Source of all values: a machine-learned model estimating the named method's output, not calculations or measurements. Some random noise has been added.

Modelling the nearest-neighbour configuration of a single Te atom replacing Se and interstitial Al in ZnSe with ML-predicted HSE06, one finds that the pair stabilization energy (energy saved by combining two neutral defects into a neutral complex) is 0.40 eV.
The ML-predicted HSE06 functional places the defect-pair binding energy (all species neutral, positive for attraction) for an interstitial Na atom and the Zn_i defect side by side in bixbyite In2O3 at about 0.30 eV.
Estimated pair dissociation energy (energy needed to split the neutral pair into isolated neutral defects) for Cl substituting for Te as a nearest neighbour of a single Y atom replacing Zn in ZnTe (ML-predicted HSE06): 0.6 eV.
Density functional theory with ML-predicted HSE06 puts the binding energy (drop in energy from two distant neutral defects to one neutral pair) for Ni on the Al sublattice paired with Sb at a site normally held by N at nearest-neighbour distance in wurtzite AlN at about 3.18 eV.
Entry for one La atom in place of a host Si atom directly beside the F interstitial in HfSiO4 (I41/amd): ML-predicted HSE06 defect binding energy (pair and separate parts all uncharged, positive means bound) = 1.2 eV.
Going by ML-predicted HSE06, the pairing energy (isolated neutral defects minus neutral pair, positive if bound) for B at a site normally held by La paired with an extra Ag atom between lattice sites at nearest-neighbour distance in rhombohedral LaAlO3 should be 4.8 eV.
